- NbAu4Ag5 (space group P4/mmm): ML-DFT-r2SCAN elastic constant (C13) 120 GPa
- Ta4RuRh5 (space group P-1): ML-DFT-r2SCAN width of hyperbolic range 0.000 eV
- CsRbSnS3 (space group C2/m): ML-r2SCAN+rVV10 shifted to the HSE06 gap direct absorption at 589 nm 0.0 per μm
- Y2BiZr (space group R-3m): ML-DFT-r2SCAN density 6.99 g/cm³